Values estimated by a neural network for known or invented materials

[ML-r²SCAN + spin-orbit coupling] AcWN3 [Ama2]: r2SCAN band gap with spin-orbit coupling = 1.18 eV
[ML-r²SCAN + spin-orbit coupling] BiPdScSe3 [P21/m]: r2SCAN band gap with spin-orbit coupling = 0.13 eV
[ML-r²SCAN + spin-orbit coupling] C8H16Br2As4O2 [P21]: r2SCAN band gap with spin-orbit coupling = 2.96 eV
[ML-r²SCAN + spin-orbit coupling] Rb2Pd(CS)4Br2 [P21]: r2SCAN band gap with spin-orbit coupling = 1.75 eV
[ML-r²SCAN + spin-orbit coupling] Cu2Re2Se5O19 [C2/c]: r2SCAN band gap with spin-orbit coupling = 1.26 eV
[ML-r²SCAN + spin-orbit coupling] GdWN3 [C2/c]: r2SCAN band gap with spin-orbit coupling = 2.56 eV
[ML-r²SCAN + spin-orbit coupling] K2HgO2 [I4/mmm]: r2SCAN band gap with spin-orbit coupling = 2.40 eV
[ML-r²SCAN + spin-orbit coupling] CsCaI2Br [P4/mmm]: r2SCAN band gap with spin-orbit coupling = 4.21 eV
[ML-r²SCAN + spin-orbit coupling] K2NaGaS3 [R-3c]: r2SCAN band gap with spin-orbit coupling = 3.24 eV
[ML-r²SCAN + spin-orbit coupling] HfN2F4 [P-1]: r2SCAN band gap with spin-orbit coupling = 5.99 eV
[ML-r²SCAN + spin-orbit coupling] RbSc2Br7 [P-1]: r2SCAN band gap with spin-orbit coupling = 3.17 eV
[ML-r²SCAN + spin-orbit coupling] BaNd2ZnO5 [I4/mcm] (remark: 4f levels left out): r2SCAN band gap with spin-orbit coupling = 3.53 eV
[ML-r²SCAN + spin-orbit coupling] Zn8TeSe2S5 [P-4]: r2SCAN band gap with spin-orbit coupling = 1.97 eV
[ML-r²SCAN + spin-orbit coupling] Cs3Rb3Zn8H6Se5S9 [Pm]: r2SCAN band gap with spin-orbit coupling = 2.70 eV
[ML-r²SCAN + spin-orbit coupling] SbO(AsO4) [Pmmm]: r2SCAN band gap with spin-orbit coupling = 2.56 eV
[ML-r²SCAN + spin-orbit coupling] Mg4S2Br3Cl [P-1]: r2SCAN band gap with spin-orbit coupling = 4.27 eV